Surrogate-model predictions

- monoclinic HfO2 [P21/c], Ba on Hf's site next to Si on O's site: ML-predicted HSE06 hybrid DFT binding energy Eb (energy released on pairing) for Ba(Hf) (q = -2) + Si(O) (q = +2) ⇌ (Ba(Hf)-Si(O)) (q = 0) 2.58 eV
- monoclinic Ga₂O₃, defect pair of a substitutional Li impurity at the Ga site and a native Ga interstitial (Li(Ga)–Gaᵢ): ML-predicted HSE06 hybrid DFT binding energy Eb (energy released on pairing) for Li(Ga) (q = 0) + Gaᵢ (q = +3) ⇌ (Li(Ga)-Gaᵢ) (q = +3) 2.19 eV
- α-Al₂O₃, defect pair of a substitutional S impurity at the O site and the Li interstitial (S(O)–Liᵢ): ML-predicted HSE06 hybrid DFT (remark: shallow levels aren't counted) (+1/-1) defect level above the top of the valence band 7.47 eV
- GaN, defect pair of a substitutional Y impurity at the Ga site and the K interstitial (Y(Ga)–Kᵢ): ML-estimated HSE06 hybrid DFT binding energy Eb (energy released on pairing) for neutral pair from neutral constituents 0.11 eV
- 3C-SiC, Cd interstitial migration, charge state 0: ML-estimated HSE06 hybrid DFT migration barrier 1.54 eV
- InGaZnO₄ [P2/m], defect pair of a substitutional As impurity at the In site and a substitutional Mg impurity at the Zn site (As(In)–Mg(Zn)), an ordered alloy: ML-predicted HSE06 hybrid DFT (remark: shallow levels aren't counted) (+2/0) defect level above the top of the valence band 2.48 eV
- h-BN [P6₃/mmc], defect pair of a substitutional W impurity at the B site and the Li interstitial (W(B)–Liᵢ): ML-estimated HSE06 hybrid DFT (remark: shallow levels aren't counted) (+2/+1) defect level above the top of the valence band 2.31 eV
- hexagonal La2O3 [P-3m1], Ag on La's site next to Sn on La's site: estimated HSE06 hybrid DFT (remark: shallow levels aren't counted) (+1/0) defect level above the top of the valence band 1.15 eV
- ZnO, defect pair of a substitutional C impurity at the O site and the vanadium interstitial: ML-HSE06 hybrid DFT (remark: shallow levels aren't counted) (+1/0) defect level above the top of the valence band 2.33 eV
- wurtzite AlN [P63mc], C on N's site next to interstitial N: ML-HSE06 hybrid DFT binding energy Eb (energy released on pairing) for C(N) (q = +1) + Nᵢ (q = +3) ⇌ (C(N)-Nᵢ) (q = +4) 3.15 eV
- 2H-MoS₂ [P6₃/mmc], defect pair of a substitutional Be impurity at the Mo site and a substitutional Ta impurity at the Mo site (Be(Mo)–Ta(Mo)): estimated HSE06 hybrid DFT (remark: shallow levels aren't counted) (0/-1) defect level above the top of the valence band 0.19 eV
- alpha-quartz SiO₂, defect pair of a substitutional B impurity at the Si site and a substitutional K impurity at the Si site (B(Si)–K(Si)): ML-predicted HSE06 hybrid DFT binding energy Eb (energy released on pairing) for B(Si) (q = 0) + K(Si) (q = +1) ⇌ (B(Si)-K(Si)) (q = +1) 2.14 eV
- GaAs, defect pair of a substitutional Be impurity at the Ga site and the C interstitial (Be(Ga)–Cᵢ): ML-predicted HSE06 hybrid DFT (remark: shallow levels aren't counted) (+1/0) defect level above the top of the valence band 0.46 eV
- Si, defect pair of substitutional Ag and substitutional Zn (Ag(Si)–Zn(Si)): ML-predicted HSE06 hybrid DFT (remark: shallow levels aren't counted) (0/-1) defect level below the bottom of the conduction band 0.72 eV
- InGaAs2 [P-4m2], Mo migration by the interstitial mechanism, ordered zinc-blende, charge 0: ML-r2SCAN meta-GGA migration barrier 0.68 eV
- ordered Hf₀.₅Zr₀.₅O₂ [Pc], defect pair of a substitutional Be impurity at the Zr site and a substitutional Te impurity at the O site (Be(Zr)–Te(O)), an ordered alloy: surrogate HSE06 hybrid DFT (remark: shallow levels aren't counted) (+6/+4) defect level above the top of the valence band 0.69 eV